Estimated by a model fitted to DFT

alpha-quartz SiO2 (P3221), O on Si's site next to P on Si's site | ML-predicted HSE06 (remark: shallow levels aren't counted) | (3−/−) level relative to the valence band maximum 7.31 eV
4H-SiC, pair made of C-site B and a N interstitial defect (B_C–N_i) | ML-HSE06 (remark: shallow levels aren't counted) | (+/2+) level relative to the valence band maximum 0.99 eV
wurtzite GaN, pair made of Ga-site Ca and N-site Te (Ca_Ga–Te_N) | ML-estimated HSE06 (remark: shallow levels aren't counted) | (3+/4+) level relative to the valence band maximum 0.08 eV
h-BN (P63/mmc), Y on B's site next to interstitial Be | estimated HSE06 (remark: shallow levels aren't counted) | (0/+) level relative to the valence band maximum 4.04 eV
2H-MoS2, pair made of Mo-site Li and S-site Se (Li_Mo–Se_S) | estimated HSE06 (remark: shallow levels aren't counted) | (−/0) level relative to the valence band maximum 0.26 eV
zinc-blende ZnS (F-43m), vacancy of S next to interstitial Cr | surrogate HSE06 (remark: shallow levels aren't counted) | (2+/3+) level relative to the valence band maximum 0.54 eV
w-AlN, pair made of Al-site Be and Al-site Sn (Be_Al–Sn_Al) | ML-HSE06 (remark: shallow levels aren't counted) | (0/+) level relative to the valence band maximum 0.46 eV
bixbyite In2O3 (Ia-3), Ag on In's site next to C on O's site | estimated HSE06 (remark: shallow levels aren't counted) | (2+/4+) level relative to the valence band maximum 1.65 eV